Machine-learning estimates (not calculations).

At the ML-DFT-r2SCAN level, Cr5Pt [Cmmm] shows a B_0 of 122 GPa.
According to ML-DFT-r2SCAN, Ag6MgF12 [P-1] has a B_0 of 58 GPa.